Surrogate-model predictions

At the surrogate HSE06 level, the Sb_Hf-Na_i pair in HfZrO4 (Pc) (an ordered alloy) shows a fixed-charge binding energy (q = 0) of 0.39 eV.

At the ML-HSE06 level, As on O's site next to a vacancy of O in β-Ga2O3 (C2/m) (remark: shallow levels aren't counted) shows a ε(+1/-1) above the valence band maximum of 3.33 eV.

At the ML-r2SCAN level, interstitially diffusing Ge with charge 0 in LaAlO3 (rhombohedral) shows a diffusion barrier of 0.98 eV.

According to estimated HSE06, As on N's site next to Zr on Al's site in wurtzite AlN (remark: shallow levels aren't counted) has a 0/-1 charge-state transition energy above the VBM of 4.97 eV.

At the ML-predicted r2SCAN level, C_Ni bound to a nearest-neighbour Ni vacancy in Ni (Fm-3m) (fcc) shows a rate-limiting migration barrier of 1.17 eV.

According to surrogate r2SCAN, diffusing Co interstitials in the +1 charge state in bulk hexagonal BN has a hopping barrier for long-range diffusion of 0.18 eV.

According to estimated r2SCAN, interstitially diffusing Si with charge 0 in WSe2 (bulk 2H) has a diffusion barrier of 1.06 eV.

According to surrogate HSE06, one Be atom in place of a host In atom in the first coordination shell of I substituting for O in InGaZnO4 (P2/m) (an ordered alloy) has a complex binding energy, Be_In(-1) + I_O(+1) → Be_In–I_O(0) of 1.48 eV.

According to surrogate HSE06, the In_Zr substitutional defect in the first coordination shell of S on the O sublattice in monoclinic ZrO2 has a neutral binding energy of 1.62 eV.

At the ML-HSE06 level, a complex of C substituting for N and a Zn_Si substitution in β-Si3N4 (remark: shallow levels aren't counted) shows a -1/-2 level, VBM-referenced of 2.85 eV.

At the ML-r2SCAN level, Ru migration by the interstitial mechanism in HfSiO4 (I41/amd) (zircon-type, charge +4) shows a long-range migration barrier of 1.39 eV.

At the estimated HSE06 level, Al on C's site next to Au on C's site in diamond shows a reaction energy gain for Al_C(-1) + Au_C(-1) → Al_C–Au_C(-2) of 1.5 eV.

At the ML-predicted HSE06 level, interstitial F next to interstitial N in bromellite (BeO) shows a complex binding energy for total charge -6 of -0.87 eV.

At the ML-predicted HSE06 level, a sodium interstitial beside a silicon atom occupying a hafnium site in monoclinic HfO2 (P21/c) (remark: shallow levels aren't counted) shows a (+1/0) level measured from the valence band maximum of 4.51 eV.

According to estimated HSE06, the Sc_Al-Zr_Al pair in α-Al2O3 has a fixed-charge binding energy (q = -3) of 1.27 eV.

At the ML-HSE06 level, arsenic replacing a nitrogen atom next to an extra, interstitial sodium atom in wurtzite GaN (P63mc) shows a complex binding energy, As_N(0) + Na_i(+1) → As_N–Na_i(+1) of 0.26 eV.

According to ML-estimated r2SCAN, In_Si bound to a nearest-neighbour Si vacancy with charge 0 in 3C-SiC has a migration barrier of 5.98 eV.

According to ML-estimated HSE06, Se migration by the vacancy mechanism in TiO2 (I41/amd) (anatase, on O's site, paired with a vacancy of O, charge +2) has a migration energy of 2.21 eV.

At the estimated HSE06 level, As on Ti's site next to interstitial Fe in tetragonal SrTiO3 (I4/mcm) (remark: shallow levels aren't counted) shows an energy of the 0/-1 transition above the valence band top of 3.34 eV.

According to ML-predicted HSE06, a complex of substitutional silver on the silicon sublattice and substitutional tellurium on the nitrogen sublattice in orthorhombic Si2N2O (remark: shallow levels aren't counted) has a E(-1/-2) − E_VBM of 3.28 eV.

At the ML-estimated HSE06 level, a single Ga atom replacing Sn immediately neighbouring Ba at a site normally held by Sn in rutile SnO2 (P42/mnm) shows a complex binding energy for total charge -2 of 0.43 eV.

At the surrogate r2SCAN level, mobile interstitial Ag with charge +2 in ZnS (zinc-blende) shows a migration barrier of 0.43 eV.

At the surrogate HSE06 level, a vacancy of Ge next to interstitial Co in germanium (remark: shallow levels aren't counted) shows an energy of the 0/-1 transition above the valence band top of 0.12 eV.

According to estimated r2SCAN, migration of interstitial Ta in La2O3 (P-3m1) (hexagonal, charge +3) has a migration barrier of 1.81 eV.